These calculated values have been blurred a little, so none is exact

compound & symmetry & case & method & remark & result \\
\hline
HfSiO4 & I41/amd & La on Hf's site next to La on Hf's site & approximate HSE06 & - & transition level above valence band (+1/0) 0.47 eV \\
β-Si3N4 & P63/m & Ge on Si's site next to a vacancy of N & approximate HSE06 & - & transition level below conduction band (-2/-3) 0.94 eV \\
ferroelectric orthorhombic HfO$_{2}$ & - & Si-Ta pair (SiHf–TaHf) & approximate HSE06 & some electrons of Si_Hf–Ta_Hf(-4) may be the host's own; the host may rearrange around Si_Hf–Ta_Hf(-4) & transition level above valence band (-2/-4) 5.55 eV \\
α-Al2O3 & R-3c & F on O's site next to Y on Al's site & approximate HSE06 & some electrons of F_O–Y_Al(-2) may be the host's own & binding energy (positive if they attract) (Fermi level at the conduction band's bottom) 1.7 eV \\
monoclinic O$_{2}$Zr & - & Zr-vacancy-assisted migration of Zr-site Y, q=-5 & approximate HSE06 & The guest and the vacancy have formal charges of one sign, so they may repel, and be kept together only by the definition & migration barrier (along [0 0 1]) 2.19 eV \\
GaN & - & O-vacancy pair (ON–VN) & approximate HSE06 & - & transition level above valence band (+1/0) 2.43 eV \\
TeZn & - & Zn-vacancy-assisted migration of Zn-site Mg, q=-2 & approximate r2SCAN & - & migration barrier (in all three dimensions) 1.82 eV \\
OZn & - & Pd$_\text{i}$ diffusion, q=+1, unpaired electrons: 1 & approximate HSE06 & - & migration barrier (within the (0 0 1) plane) 0.15 eV \\
BN & F$\bar{4}$3m & H-H pair (H$_\text{i}$–H$_\text{i}$) & approximate HSE06 & - & binding energy (positive if they attract) (Fermi level at mid-gap) 1.53 eV \\
cubic O$_{3}$Y$_{2}$ & Ia$\bar{3}$ & Al-F pair (AlY–FO) & approximate HSE06 & - & binding energy (positive if they attract) (Al_Y(0) + F_O(0) → Al_Y–F_O(0)) 0.4 eV \\
rutile O$_{2}$Sn & - & F-In pair (FO–InSn) & approximate HSE06 & - & transition level above valence band (+1/0) -0.13 eV \\
C & Fd-3m & Si on C's site next to interstitial C & approximate HSE06 & - & binding energy (positive if they attract) (Si_C(0) + C_i(+1) → Si_C–C_i(+1)) 1.01 eV \\
low quartz (O$_{2}$Si) & - & C-Ga pair (CO–GaSi) & approximate HSE06 & C_O–Ga_Si(-3) may not be converged; C_O–Ga_Si can rearrange into a lower defect & transition level above valence band (-2/-3) 6.18 eV \\
3C-SiC & F-43m & C on Si's site next to C on Si's site & approximate HSE06 & - & transition level above valence band (+2/+1) 0.43 eV \\
HfO$_{4}$Zr & Pc & Sr-Ta pair (SrHf–TaHf), ordered alloy & approximate HSE06 & the host may rearrange around Sr_Hf–Ta_Hf(+2); the host may rearrange around Sr_Hf–Ta_Hf(+1) & transition level above valence band (+2/+1) 1.23 eV \\
Ga2O3 & C2/m & Cl migration by the interstitial mechanism, β-phase, charge -1 & approximate HSE06 & - & migration barrier (along [0 1 0]) 0.73 eV \\
AlN & - & Zn-Zr pair (ZnAl–ZrAl) & approximate HSE06 & - & transition level above valence band (+1/0) 0.47 eV \\
bixbyite In2O3 & Ia-3 & Hf on In's site next to Si on In's site & approximate HSE06 & - & binding energy (positive if they attract) (between neutral defects) -0.13 eV \\
fluorite-type CaF$_{2}$ & - & S$_\text{i}$ diffusion, q=-2 & approximate r2SCAN & r2SCAN's barrier changed by -0.87 eV from the smaller supercell to the larger, so it may not be converged in the cell's size; In r2SCAN a form with the displaced host atom further from the guest, or the host further rearranged, lies up to 0.8 eV below the lowest compact form; The lowest form's or the saddle's largest moves, in the smaller cell and then in HSE06, add up to over 0.8 Å, so HSE06's value is less sure & migration barrier (within the (1 1 1) plane) 0.19 eV \\
ZnSe & F-43m & N migration by the vacancy mechanism, zinc-blende, on Se's site, paired with a vacancy of Se, charge -1 & approximate r2SCAN & - & migration barrier (in all three dimensions) 2.44 eV \\
2H-MoS$_{2}$ & P6$_{3}$/mmc & vacancy-H pair (Va$_\text{Mo}$–H$_\text{i}$) & approximate HSE06 & - & transition level above valence band (0/-1) 0.43 eV \\
MgO & - & Ca$_\text{i}$ diffusion, q=+2 & approximate r2SCAN & r2SCAN's barrier changed by -0.37 eV from the smaller supercell to the larger, so it may not be converged in the cell's size; In r2SCAN a form with the displaced host atom further from the guest, or the host further rearranged, lies up to 0.2 eV below the lowest compact form & migration barrier (in all three dimensions) 1.8 eV \\
hexagonal La2O3 & P-3m1 & Sr on La's site next to interstitial H & approximate HSE06 & the host may rearrange around Sr_La–H_i(+1) & transition level above valence band (+1/0) 0.62 eV \\
Si & - & Au-Li pair (Au$_\text{Si}$–Li$_\text{i}$) & approximate HSE06 & - & binding energy (positive if they attract) (between neutral defects) 0.76 eV \\
zinc-blende GaAs & F-43m & Mg on Ga's site next to interstitial Li & approximate HSE06 & - & binding energy (positive if they attract) (Fermi level at mid-gap) 0.42 eV \\
AlAs & - & Al-vacancy-assisted migration of Al-site Sn, q=-2 & approximate r2SCAN & - & migration barrier (in all three dimensions) 2.47 eV \\
InP & - & Se-Si pair (SeP–SiIn) & approximate HSE06 & - & binding energy (positive if they attract) (Fermi level at the conduction band's bottom) -0.45 eV \\
InGaAs2 & P-4m2 & P migration by the vacancy mechanism, ordered zinc-blende, on As's site, paired with a vacancy of As, charge +1 & approximate r2SCAN & - & migration barrier (within the (0 0 1) plane) 2.21 eV \\
Ru & - & Ru-vacancy-assisted migration of Ru-site Mg & approximate r2SCAN & - & migration barrier (in all three dimensions) 2.2 eV \\
cubic Sc2O3 & Ia-3 & Si on Sc's site next to Zr on Sc's site & approximate HSE06 & - & binding energy (positive if they attract) (Si_Sc(-1) + Zr_Sc(-1) → Si_Sc–Zr_Sc(-2)) -0.09 eV \\
Ge & - & As-Si pair (AsGe–SiGe) & approximate HSE06 & - & binding energy (positive if they attract) (between neutral defects) 0.24 eV \\